Estimates for ideal, clean interfaces

1. FeNi$_3$(100) on a Cr$_5$B$_3$(001) substrate: ML-predicted r²SCAN+rVV10 W$_{sep}$ 6.47 J m⁻²
2. P21/c MoO2(10-1) on I4/mcm TiSb2(110): ML-predicted r²SCAN+rVV10 W$_{sep}$ 2.31 J m⁻²
3. Ti$_3$O(0001) on an AlN(10-10) substrate: ML-predicted r²SCAN+rVV10 (remark: this method failed a lab check: work of separation) W$_{sep}$ 3.6 J m⁻²
4. Fe$_3$Al$_2$Si$_4$(001) on a cubic C(110) substrate: ML-predicted r²SCAN+rVV10 (remark: this method failed a lab check: work of separation) W$_{sep}$ 4.44 J m⁻²
5. Nb$_5$Se$_4$(110) on a HfSiS(001) substrate: ML-predicted r²SCAN+rVV10 W$_{sep}$ 0.75 J m⁻²
6. Pca21 HfO2(210) on Pnma Ca2SiO4(010): ML-predicted r²SCAN+rVV10 W$_{sep}$ 2.51 J m⁻²
7. YB$_2$(10-10) on a Ni$_3$Si(111) substrate: ML-predicted r²SCAN+rVV10 W$_{sep}$ 4.51 J m⁻²
8. Xe(100) on a cubic CdS(110) substrate: ML-predicted r²SCAN+rVV10 W$_{sep}$ 0.15 J m⁻²
9. TiAl(101)/monoclinic tungsten trioxide-structured WO$_3$(010): ML-predicted r²SCAN+rVV10 (remark: this method failed a lab check: a work of adhesion's change between two substrates) W$_{sep}$ 2.69 J m⁻²
10. CoGe(001) on a Cu$_2$WS$_4$(001) substrate: ML-predicted r²SCAN+rVV10 (remark: this method failed a lab check: work of separation) W$_{sep}$ 1.41 J m⁻²
11. Fm-3m LaTe(100) on I-42d CuBS2(101): ML-predicted r²SCAN+rVV10 (remark: this method failed a lab check: work of separation) W$_{sep}$ 1.3 J m⁻²
12. Ca(100) on a LaZn$_5$(10-10) substrate: ML-predicted r²SCAN+rVV10 W$_{sep}$ 1.88 J m⁻²
13. Au(111) on a Zr$_2$Ni(110) substrate: ML-predicted r²SCAN+rVV10 W$_{sep}$ 3.76 J m⁻²
14. PtSb(10-10) on a Rh(111) substrate: ML-predicted r²SCAN+rVV10 W$_{sep}$ 2.45 J m⁻²
15. BaCu$_2$O$_2$(100) on a BeTe(110) substrate: ML-predicted r²SCAN+rVV10 W$_{sep}$ 0.55 J m⁻²
16. TiC(100) on a Sr$_2$ZnN$_2$(001) substrate: ML-predicted r²SCAN+rVV10 (remark: this method failed a lab check: work of separation) W$_{sep}$ 0.73 J m⁻²
17. BaNiO3 (10-10)/BeO (0001)A interface: ML-predicted r²SCAN+rVV10 W$_{sep}$ 0.94 J m⁻²
18. NiCl$_2$(0001) on a K$_2$O(111) substrate: ML-predicted r²SCAN+rVV10 W$_{sep}$ 0.33 J m⁻²
19. Ba(110)/rock salt-structured VN(001): ML-predicted r²SCAN+rVV10 (remark: this method has passed no lab check, and failed one on pairs that react) W$_{sep}$ 1.33 J m⁻²
20. SrCaGe(001) on a La$_4$Ti$_3$O$_{12}$(0001) substrate: ML-predicted r²SCAN+rVV10 W$_{sep}$ 0.99 J m⁻²
21. Cu(111) on a BaMg$_2$Sb$_2$(0001) substrate: ML-predicted r²SCAN+rVV10 (remark: this method failed a lab check: work of separation) W$_{sep}$ 1.47 J m⁻²
22. YSi(111) on an In(001) substrate: ML-predicted r²SCAN+rVV10 W$_{sep}$ 1.4 J m⁻²
23. HoS(100) on a WSi$_2$(001) substrate: ML-predicted r²SCAN+rVV10 W$_{sep}$ 1.84 J m⁻²
24. Pm-3m SrHg(100) on Fd-3m SrPd2(100): ML-predicted r²SCAN+rVV10 W$_{sep}$ 2.01 J m⁻²
25. Pm-3m ScPt3(110) on I4/m Ti5Te4(110): ML-predicted r²SCAN+rVV10 W$_{sep}$ 2.38 J m⁻²
26. Au(110) on a Zr$_3$AlN(001) substrate: ML-predicted r²SCAN+rVV10 W$_{sep}$ 3.58 J m⁻²
27. YPd$_3$(100) on a ZrMo$_2$(100) substrate: ML-predicted r²SCAN+rVV10 W$_{sep}$ 4.27 J m⁻²
28. P63/mmc PdTe(10-10) on Fm-3m ErSb(100): ML-predicted r²SCAN+rVV10 W$_{sep}$ 0.73 J m⁻²
29. NdPt$_2$(100) on a Ti$_5$Si$_3$(0001) substrate: ML-predicted r²SCAN+rVV10 W$_{sep}$ 3.94 J m⁻²
30. SmSI(0001) on a Cu$_2$ZnGeSe$_4$(001) substrate: ML-predicted r²SCAN+rVV10 W$_{sep}$ 0.25 J m⁻²
31. P4/mmm TiAlN2(001) [rock salt (100)] on P-3m1 Pr2O2S(0001): ML-predicted r²SCAN+rVV10 (remark: this method failed a lab check: work of separation) W$_{sep}$ 1.4 J m⁻²
32. Ta$_2$AlC(0001) on a Ti$_8$C$_5$(0001) substrate: ML-predicted r²SCAN+rVV10 W$_{sep}$ 6.29 J m⁻²